Learned estimates of DFT results for known or invented materials (not calculations).

ML-r2SCAN+rVV10 predicts that YNi2(111) (Fd-3m)/BAs(110) (F-43m) (remark: this method failed a lab check) has a work of separation of 2.8 J m⁻². ML-r2SCAN+rVV10 gives CaO(100) (Fm-3m)/YbHg(100) (Pm-3m) (remark: this method failed a lab check) a work of separation of 1.0 J m⁻². ML-r2SCAN+rVV10 predicts that Nb5Si3(110) (I4/mcm)/SiTe2(01-11) (P-3m1) (remark: this method failed a lab check) has a work of separation of 2.9 J m⁻². ML-r2SCAN+rVV10 gives Te(10-10) (P3121)/LaAlO3(110) (Pm-3m) (remark: this method failed a lab check) a work of separation of 0.4 J m⁻². ML-r2SCAN+rVV10 gives Mo2C(010) (Pbcn)/HfPdSn(100) (F-43m) (remark: this method failed a lab check) a work of separation of 3.3 J m⁻². ML-r2SCAN+rVV10 predicts that Fm-3m ScS(100) on Pbam Ru5Si3(010) (remark: this method failed a lab check) has a work of separation of 2.4 J m⁻². ML-r2SCAN+rVV10 predicts that VP(10-10) (P63/mmc)/CoGe(001) (C2/m) (remark: this method failed a lab check) has a work of separation of 3.2 J m⁻². ML-r2SCAN+rVV10 gives P3221 SiO2(10-10) on Fm-3m ThP(100) (remark: this method failed a lab check) a work of separation of 2.5 J m⁻². ML-r2SCAN+rVV10 predicts that ZnAs2(010) (P21/c)/CdSe(110) (F-43m) (remark: this method failed a lab check) has a work of separation of 0.6 J m⁻². ML-r2SCAN+rVV10 gives MoP2(010) (Cmc21)/Cs2PtCl6(111) (Fm-3m) (remark: this method failed a lab check) a work of separation of 0.2 J m⁻². ML-r2SCAN+rVV10 predicts that P21/m Zn3Mo2O9(001) on Fd-3m Si(111), fit 4 (remark: this method failed a lab check) has a work of separation of 1.7 J m⁻². ML-r2SCAN+rVV10 predicts that Bi(01-12) (R-3m)/YOF(0001) (R-3m) (remark: this method failed a lab check) has a work of separation of 0.3 J m⁻². ML-r2SCAN+rVV10 gives Ti3Ge(110) (I-4)/HfB2(11-20) (P6/mmm) (remark: this method failed a lab check) a work of separation of 4.5 J m⁻². ML-r2SCAN+rVV10 predicts that R3m GeTe(11-20) on P6/mmm La10Si8O3(10-10) (remark: this method failed a lab check) has a work of separation of 1.6 J m⁻². ML-r2SCAN+rVV10 gives Nd2O2S(0001) (P-3m1)/C(110) (Fd-3m), lattice match 4 (remark: this method failed a lab check) a work of separation of 1.4 J m⁻². ML-r2SCAN+rVV10 gives RuTe2(100) (Pa-3)/CuInO2(01-12) (R-3m) (remark: this method failed a lab check) a work of separation of 0.8 J m⁻². ML-r2SCAN+rVV10 gives Fm-3m PtIn2(111) on Fm-3m PtSn2(111) (remark: this method failed a lab check) a work of separation of 1.3 J m⁻². ML-r2SCAN+rVV10 gives BN(110) (F-43m)/WN(0001) (P-6m2) (remark: this method failed a lab check) a work of separation of 4.1 J m⁻². ML-r2SCAN+rVV10 gives W(100) (Im-3m)/MoS2(0001) (R3m) (remark: this method failed a lab check) a work of separation of 2.2 J m⁻². ML-r2SCAN+rVV10 gives 4H SiC(11-20)/La2BiO2(101) (I4/mmm), lattice match 4 (remark: this method failed a lab check) a work of separation of 1.6 J m⁻². ML-r2SCAN+rVV10 gives F-43m ZnTe(100) on Pbam Bi2Al4O9(100) (remark: this method failed a lab check) a work of separation of 0.7 J m⁻². ML-r2SCAN+rVV10 gives V2AlC(0001) (P63/mmc)/CdS(11-20) (P63mc) (remark: this method failed a lab check) a work of separation of 2.7 J m⁻². ML-r2SCAN+rVV10 predicts that CaSnF6(01-12) (R-3)/Rb2PtCl6(111) (Fm-3m) (remark: this method failed a lab check) has a work of separation of 0.3 J m⁻². ML-r2SCAN+rVV10 predicts that P63/mmc Re(0001) on Fd-3m Ge(111), fit 3 (remark: this method failed a lab check) has a work of separation of 3.0 J m⁻². ML-r2SCAN+rVV10 predicts that Gd2O3(110) (Ia-3)/MnPd(001) (P4/mmm) (remark: this method failed a lab check) has a work of separation of 1.7 J m⁻². ML-r2SCAN+rVV10 predicts that TbMg(100) (Pm-3m)/BaO(100) (Fm-3m) (remark: this method failed a lab check) has a work of separation of 1.4 J m⁻². ML-r2SCAN+rVV10 predicts that CoPt(101) (P4/mmm)/GeAsSe(001) (Pnna) (remark: this method failed a lab check) has a work of separation of 1.3 J m⁻². ML-r2SCAN+rVV10 predicts that Dy(0001) (P63/mmc)/MoS2(0001) (P63/mmc) (remark: this method failed a lab check) has a work of separation of 1.7 J m⁻². ML-r2SCAN+rVV10 gives Au(110) (Fm-3m)/La2Si2O7(100) (P21/c) (remark: this method failed a lab check) a work of separation of 0.8 J m⁻². ML-r2SCAN+rVV10 gives CeO2(111) (Fm-3m)/Sb2TeSe2(0001) (R3m) (remark: this method failed a lab check) a work of separation of 0.3 J m⁻². ML-r2SCAN+rVV10 predicts that AlInP2(100) (P-4m2) [zincblende (110)]/RbAu(110) (Pm-3m) (remark: this method failed a lab check) has a work of separation of 0.9 J m⁻². ML-r2SCAN+rVV10 gives AlPO4(10-10) (P3121)/SrZrO3(101) (Pnma) (remark: this method failed a lab check) a work of separation of 1.2 J m⁻².